Estimates, from a fitted model

At 300 K, SbN6ClF3 (P-1) has an ML-estimated mean atomic volume of 16.75 Å^3.
At 300 K, V6MoH5Cl3O3 has an ML-estimated mean atomic volume of 12.08 Å^3.
At 300 K, LaDyIn has an ML-estimated mean atomic volume of 30.6 Å^3.
At 300 K, RbAs2Ru2 has an ML-estimated mean atomic volume of 22.0 Å^3.
At 300 K, Rb2ReBr6 has an ML-estimated mean atomic volume of 32.2 Å^3.
At 300 K, FeSi2H6N2O4 has an ML-estimated mean atomic volume of 9.62 Å^3.
At 300 K, Ag3SbS4 has an ML-estimated mean atomic volume of 24.0 Å^3.
At 300 K, Cu2VO(PO4)2 has an ML-estimated mean atomic volume of 12.73 Å^3.